{"formula": "F6Ge2PdAg", "sg": "R3", "xc": "ML-r2SCAN", "elastic constant (C11) [GPa]": 35}